Machine-learning estimates, not calculations

1. ZnO (P63mc), migration of interstitial gold, wurtzite, charge +3: surrogate HSE06 migration energy 1.33 eV
2. Al2O3 (C2/m), vacancy-assisted Se on O sites (with V_O), q = +2, θ-phase: surrogate HSE06 long-range migration barrier 2.58 eV
3. bixbyite In2O3, C in interstitial configuration carrying total charge 0: ML-estimated HSE06 energy barrier for diffusion (excluding formation) 2 eV
4. Sc2O3, Ta on interstitial sites in the +5 charge state, bixbyite: ML-estimated HSE06 rate-limiting migration barrier 2.29 eV
5. Ni, Fe_Ni with a neighbouring V_Ni, fcc: ML-predicted r2SCAN long-range migration barrier 1.21 eV
6. HfO2 (Pca21), ruthenium migration by the interstitial mechanism, polar orthorhombic, charge +4: estimated r2SCAN long-range migration barrier 3.13 eV
7. HfSiO4, Ar atom at an interstitial site, q = 0, zircon-type: ML-HSE06 energy barrier for diffusion (excluding formation) 0.18 eV
8. tetragonal ZrO2 (P42/nmc), interstitial vanadium diffusion, +5 charge state: ML-r²SCAN migration barrier 2.57 eV
9. WSe2 (P63/mmc), interstitial Ga diffusion, bulk 2H, charge +1: ML-r2SCAN diffusion barrier 1.41 eV
10. La2O3 (P-3m1), -2 state of S_O–V_O pair, hexagonal: surrogate r2SCAN migration barrier 2.88 eV
11. zinc-blende CdTe, Ru(i) in charge state 0: ML-predicted r2SCAN diffusion barrier 0.75 eV
12. ZnSe, Te atom at an interstitial site in the 0 charge state, zinc-blende: estimated r2SCAN activation energy for migration 0.72 eV
13. GeO2 (P3121), interstitial Sr diffusion, α-quartz, charge +2: ML-estimated r2SCAN energy barrier for diffusion (excluding formation) 0.36 eV
14. SnO2, Be_Sn bound to a nearest-neighbour Sn vacancy [-6], rutile: ML-predicted r2SCAN kinetic barrier to long-range diffusion 1.74 eV
15. fcc Au, Re_Au-V_Au pair: ML-estimated r2SCAN activation energy for migration 1.41 eV
16. GaN (P63mc), mobile interstitial Pd in the +1 charge state, wurtzite: ML-estimated HSE06 migration enthalpy 0.65 eV